Surrogate-model predictions for materials that may not exist (not calculations).

With ML-r2SCAN, we obtain for the (112) surface of Cu2AsO3 [Immm] a work function of 4.8 eV.